A fitted model's guesses for possibly hypothetical materials (not calculations):

Q: What does ML-r2SCAN+rVV10 give for orthorhombic Nb3B4(001)/tetragonal Zr3GeO8(001) (remark: this method failed a lab check)?
A: The ideal work of separation is 2.8 J/m².

Q: What does ML-r2SCAN+rVV10 give for hexagonal InN(11-20)/tetragonal MgF2(110) (remark: this method failed a lab check)?
A: The ideal work of separation is 0.8 J/m².

Q: What does ML-r2SCAN+rVV10 give for orthorhombic PbBr2(100)/cubic BaO(100) (remark: this method failed a lab check)?
A: The ideal work of separation is 0.3 J/m².

Task: estimate the ML-r2SCAN+rVV10 result for trigonal Ag2F(01-11)/orthorhombic CoAsS(010) (remark: this method failed a lab check).
Answer: ideal work of separation 1.1 J/m²

Q: What does ML-r2SCAN+rVV10 give for monoclinic CuAl(001)/orthorhombic Ba3P4(010) (remark: this method failed a lab check)?
A: The ideal work of separation is 1.3 J/m².

Q: What does ML-r2SCAN+rVV10 give for trigonal PtSe2(0001)/cubic CdF2(111), lattice match 2 (remark: this method failed a lab check)?
A: The ideal work of separation is 0.4 J/m².

Q: What does ML-r2SCAN+rVV10 give for cubic TiW(100) [bcc (100)]/hexagonal FeSn(0001) (remark: this method failed a lab check)?
A: The ideal work of separation is 4.0 J/m².

Q: What does ML-r2SCAN+rVV10 give for cubic InSb(110)/rhombohedral Al4C3(0001) (remark: this method failed a lab check)?
A: The ideal work of separation is 0.4 J/m².

Q: What does ML-r2SCAN+rVV10 give for P42/mnm RuO2(110) on R-3m NaN3(01-12) (remark: this method failed a lab check)?
A: The ideal work of separation is 0.8 J/m².

Q: What does ML-r2SCAN+rVV10 give for cubic RuS2(100)/tetragonal Cu2ZnSiTe4(001) (remark: this method failed a lab check)?
A: The ideal work of separation is 0.9 J/m².

Task: estimate the ML-r2SCAN+rVV10 result for Fm-3m YN(100) on Fm-3m CaF2(111), fit 2 (remark: this method failed a lab check).
Answer: ideal work of separation 0.6 J/m²

Q: What does ML-r2SCAN+rVV10 give for H-phase Ti2AlN(10-10)/cubic Cu3VS4(110) (remark: this method failed a lab check)?
A: The ideal work of separation is 1.3 J/m².